At the ML-DFT (r2SCAN) level, CsNaZnO2 [Pmn21, #31] shows a total infrared intensity of 1891 km/mol.
At the ML-r2SCAN+rVV10 level, glassy Sr0.28Sb0.04Se0.68 (remark: a learned potential made the glass) shows a mean coordination of 3.9.
According to ML-DFT (r2SCAN), Ti2Pt6B [Fm-3m, #225] has a permittivity at 633 nm (ε1) of 13.6.
According to ML-DFT (r2SCAN), Na8Sr4Mg3Zn(PO4)8 [P-1] has a density of 3.55 g/cm³.
At the ML-r2SCAN + spin-orbit coupling level, Zr(O2)(SO4) [Pnma] shows a r2SCAN gap with the coupling of 3.18 eV.
At the ML-DFT (r2SCAN) level, ScPt2S4 [P2/m, #10] shows a gap slope with pressure of -18 meV/GPa.
According to ML-hybrid DFT (HSE06), v_{O}^0 in Tl2BaTa2O7 [I4/mmm, #139] has a change of the net moment by a vacancy of 0.005 μB.
At the ML-DFT (r2SCAN) level, Ca3Zn2Ta2SiO12 [I41/acd, #142] (T = 300 K) shows a median speed (heat carriers) of 2.97 km/s.
At the ML-r2SCAN+rVV10 level, a film of Nb2AlC(0001) [P63/mmc] on ScTaO4(110) [P2/c], lattice match 2 shows a shortest distance across of 2.07 Å.
At the ML-DFT (r2SCAN) level, Ti7MnC7H [F-43m, #216] shows a log moment slope with log volume of 1.45.
According to ML-r2SCAN+U, Sr3MnSi2O8 [P-3m1, #164] has a Debye temperature of 493 K.
According to ML-DFT (r2SCAN), Ca2Sn5Al3 [P-4m2, #115] has a width of hyperbolic range of 0.399 eV.
At the ML-DFT (r2SCAN) level, Sc3PdO [Pm-3m, #221] shows a universal anisotropy index of 0.176.
According to ML-DFT (r2SCAN), AgZn2AlS4 [I-42m] has a largest shear d of 5.6 pC/N.
According to ML-DFT (r2SCAN), SmAsO4 [P3121] has a distance to the next valence band of 0.003 eV.
According to ML-r2SCAN+rVV10 and HSE06, K3VCl6 [P21/c, #14] has a total infrared intensity of 1562 km/mol.